Machine-learning estimates, not calculations

TiB(210) [Pnma] deposited on Lu(10-10) [P63/mmc] was studied in surrogate r2SCAN+rVV10, where its work of separation equals 3 J/m².
Within surrogate r2SCAN+rVV10, NdMg2(111) [Fd-3m] deposited on AlN(0001)A [P63mc] (remark: this method failed a lab check: work of separation) is found to have a work of separation of 3.32 J/m².
Ni2B(101) covered by Be(0001) was studied in surrogate r2SCAN+rVV10 (remark: this method has passed no lab check, and failed one on pairs that react), where its work of separation equals 4.23 J/m².
Mo2C(101) [Pbcn] deposited on Sm2O2S(0001) [P-3m1] was studied in surrogate r2SCAN+rVV10 (remark: this method failed a lab check: work of separation), where its work of separation equals 2.14 J/m².
V5Si3(101) [I4/mcm] deposited on Ti5Al2C3(0001) [R-3m] was studied in surrogate r2SCAN+rVV10, where its work of separation equals 4.28 J/m².
Within surrogate r2SCAN+rVV10, Cmcm Zr3AlN(010) on R-3m CuInO2(01-12) (remark: this method failed a lab check: work of separation) is found to have a work of separation of 3.94 J/m².
Within surrogate r2SCAN+rVV10, NbN(10-12) [P-6m2] deposited on YbIn(100) [Pm-3m] is found to have a work of separation of 2.94 J/m².
Within surrogate r2SCAN+rVV10, Ga-terminated Ti2GaC(0001) covered by Sr(111) (remark: this method has passed no lab check, and failed one on pairs that react) is found to have a work of separation of 1.82 J/m².
Fm-3m Au(110) on I4/mmm In(110) was studied in surrogate r2SCAN+rVV10, where its work of separation equals 2.1 J/m².
Au(100) [Fm-3m] deposited on Zr3Te(110) [I-4] was studied in surrogate r2SCAN+rVV10, where its work of separation equals 4.17 J/m².
Within surrogate r2SCAN+rVV10, NbGa3(101) [I4/mmm] deposited on Sm2O2S(01-11) [P-3m1] (remark: this method failed a lab check: work of separation) is found to have a work of separation of 1.24 J/m².
R-3m RbLuS2(0001) on P2/c ZnWO4(110) was studied in surrogate r2SCAN+rVV10, where its work of separation equals 0.62 J/m².
Within surrogate r2SCAN+rVV10, B-terminated ScB2(0001) covered by Ga(010) (remark: this method has passed no lab check, and failed one on pairs that react) is found to have a work of separation of 3.13 J/m².
Within surrogate r2SCAN+rVV10, NbSe2(0001) [P63/mmc] deposited on CoGe2(110) [Cmce] is found to have a work of separation of 1.29 J/m².
LaPd3(110) [Pm-3m] deposited on TiRu(110) [Pm-3m] was studied in surrogate r2SCAN+rVV10, where its work of separation equals 4.04 J/m².
Within surrogate r2SCAN+rVV10, I4/mmm K2MgH4(001) on I4mm BaSrTi2O6(110) [perovskite (100)] is found to have a work of separation of 1.71 J/m².